Estimates, from a fitted model

Columns: ML-estimated band-gap energy [electron volts]; ML-estimated linear thermal expansion coefficient [10⁻⁶/K]; ML-estimated enthalpy of formation ΔH_f [eV/atom]; ML-estimated Young's modulus [GPa]
LaRh2ClO4 is 1.7 10.8 -1.89 107
Li0.05Ni0.95O is 3.9 11.5 -1.28 223
RbNdSeS is 3.2 15.7 -2.05 60
NaZnH5Gd2P2O6 is 4.3 14.7 -1.91 79
CuGaSe0.6S1.4 is 2.2 9.0 -0.69 91
C0.9Si0.1 is 4.4 2.0 0.07 881
KBa3Co2AsS8 is 1.4 16.3 -1.39 45.1
CdGa4As4S is 1.4 6.7 -0.48 95